A fitted model's guesses for possibly hypothetical materials

When the ZnO(000-1)/Sc₃In interface is calculated with ML-r²SCAN with HSE06 band edges (remark: this method failed a lab check), the n-type Schottky barrier height is -0.16 eV. We ran ML-r²SCAN with HSE06 band edges on the GaAs(100)/Pd₃P interface (remark: this method failed a lab check) and found that its n-type Schottky barrier height is 0.72 eV. When the AlN(000-1)/MgIn interface is calculated with ML-r²SCAN with HSE06 band edges (remark: this method failed a lab check), the n-type Schottky barrier height is 1.83 eV. We ran ML-r²SCAN with HSE06 band edges on the BeTe(001)/NbIr₃ interface (remark: this method failed a lab check) and found that its n-type Schottky barrier height is 2.16 eV. We ran ML-r²SCAN with HSE06 band edges on the F-terminated diamond(110)/Fe interface (remark: this method failed a lab check) and found that its n-type Schottky barrier height is 1.08 eV. When the Si(110)/Rh₃Te₂ interface is calculated with ML-r²SCAN with HSE06 band edges (remark: this method failed a lab check), the n-type Schottky barrier height is 0.62 eV. We ran ML-r²SCAN with HSE06 band edges on the GaP(110)/YH₂ interface (remark: this method failed a lab check) and found that its n-type Schottky barrier height is 1.01 eV. When the AlP(001)/IrTe₂ interface is calculated with ML-r²SCAN with HSE06 band edges (remark: this method failed a lab check), the n-type Schottky barrier height is 0.85 eV.